Compound & Symmetry & Case & Theory & Remark & Result \\
\hline
rhombohedral LaBO$_{3}$ & R$\bar{3}$c, No. 167 & lanthanum vacancy hopping, ion charge: 3, path: the easiest & ML-r2SCAN on a learned potential's paths & - & migration barrier 2.80 eV \\
orthorhombic Ca$_{5}$YCu$_{7}$Ag$_{5}$ & Pmc2$_{1}$, No. 26 & - & ML-DFT (r2SCAN) & - & plasma frequency 3.96 eV \\
tetragonal V$_{3}$Ni$_{2}$ & I4/mmm, No. 139 & - & ML-DFT (r2SCAN) & - & bulk modulus 199 GPa \\
P3121 Se(10-10) on P-421m BaS3(001) & - & - & ML-r2SCAN+rVV10 with HSE06 band edges & - & valence offset (film less substrate) 0.97 eV \\
cubic ScRuCoIr & F$\bar{4}$3m, No. 216 & - & ML-DFT (r2SCAN) & - & estimated band gap 0.00 eV \\
amorphous Si42Ge40Y18 oxide & - & - & ML-r2SCAN with HSE06's shift & a learned potential made the glass; this method failed a lab check & estimated Tauc gap 5.45 eV \\
SrTi3CO5 & P21/c & - & ML-DFT (r2SCAN) & - & estimated band gap 0.83 eV \\
monoclinic Y$_{4}$LuScAl$_{2}$O$_{12}$ & Pc, No. 7 & - & ML-DFT (r2SCAN) & - & shear modulus 97 GPa \\
Ag$_{2}$BaSnS$_{4}$(001)/HfSe$_{3}$(001) & - & - & ML-r2SCAN+rVV10 & this method failed a lab check & work of separation 0.25 J/m² \\
trigonal Sn$_{2}$TcO$_{6}$ & P$\bar{3}$1m, No. 162 & - & ML-DFT (r2SCAN) & - & shear modulus 109 GPa \\
trigonal ordered P$_{2}$Te$_{1.5}$S$_{1.5}$ & P31m, No. 157 & - & ML-hybrid DFT (HSE06) & - & estimated band gap 0.77 eV \\
monoclinic Sr$_{3}$RhCu$_{3}$ & C2/m, No. 12 & - & ML-DFT (r2SCAN) & - & bulk modulus 39.6 GPa \\